Surrogate-model predictions

ML-estimated HSE06 gives Be on Ga's site next to interstitial Na in hexagonal GaN a binding energy in the neutral charge state of 3.64 eV.
estimated HSE06 gives a nearest-neighbor pair of substitutional Si on the Te sublattice and a F atom occupying a Te site in zinc-blende CdTe a binding energy (positive if they attract) (Fermi level at the valence band's top) of 0.32 eV.
ML-predicted HSE06 gives the nearest-neighbour configuration of the Y-on-Hf substitution and substitutional B on the Hf site in monoclinic HfO2 a binding energy (Fermi level at the conduction band's bottom) of -0.29 eV.
ML-estimated HSE06 gives the first-neighbour pair formed by substitutional In on the Ge site and La occupying one Ge site in rutile GeO2 a reaction energy gain for In_Ge(-1) + La_Ge(0) → In_Ge–La_Ge(-1) of 0.24 eV.
surrogate HSE06 predicts that Be on W's site next to I on Se's site in 2H-WSe2 has a binding energy in the neutral charge state of 2.14 eV.
ML-estimated HSE06 gives a F_As substitution next to potassium in place of one indium atom in In0.5Ga0.5As, with In and Ga in alternate (001) planes (the real alloy is mostly random) a binding energy when E_F lies at the conduction band's bottom of 2.2 eV.
ML-predicted HSE06 predicts that a nearest-neighbor pair of Zr in place of one Al atom and substitutional Sn on the Al sublattice in wurtzite AlN has a complex binding energy for total charge -1 of 1.15 eV.
estimated HSE06 gives substitutional Nb on the W site immediately neighbouring one Ti atom in place of a host W atom in bulk 2H-WS2 a charge-conserving binding energy for Nb_W(-1) + Ti_W(0) → Nb_W–Ti_W(-1) of -0.07 eV.
surrogate HSE06 predicts that F on O's site next to Nb on Si's site in α-quartz SiO2 (space group P3221) has an energy lowering upon pairing, F_O(0) + Nb_Si(0) → F_O–Nb_Si(0) of 2.3 eV.
ML-estimated HSE06 predicts that B on the Si site paired with a F atom at an interstitial site in zircon-type HfSiO4 has a binding energy of the -2 complex of -0.41 eV.
ML-HSE06 predicts that germanium on the silicon site next to an Y_Si substitution in 4H-SiC (space group P63mc) has a binding energy evaluated at mid-gap of -0.07 eV.
ML-HSE06 predicts that a complex of a Ba_Ga substitution and substitutional Be on the Ga sublattice in β-Ga2O3 has a binding energy for Ba_Ga(0) + Be_Ga(-1) → Ba_Ga–Be_Ga(-1) of 1.02 eV.
ML-HSE06 gives a complex of P on the O site and an extra, interstitial Fe atom in monoclinic ZrO2 a complex binding energy for total charge +8 of -1.56 eV.
estimated HSE06 predicts that a complex of a S_O substitution and substitutional antimony on the gallium sublattice in InGaZnO4 (space group P2/m) (an ordered alloy) has a neutral binding energy of 0.01 eV.
ML-predicted HSE06 predicts that Sc on C's site next to Sn on C's site in C (space group Fd-3m) has a fixed-charge binding energy for Sc_C(0) + Sn_C(0) → Sc_C–Sn_C(0) of 1.64 eV.
ML-predicted HSE06 gives the F-on-O substitution in the first coordination shell of an extra Li atom between lattice sites in wurtzite ZnO a binding energy of the pair in charge state +2 of -0.54 eV.